Neural-network predictions for known or invented materials (not simulated directly).

## C₄H₉AgO₇ (P1̄, triclinic)
ML-HSE06 results
predicted band gap: 4.58 eV

## H₂₀C₂₁N₂O₈ (Pm, monoclinic)
ML-HSE06 results
predicted band gap: 3.02 eV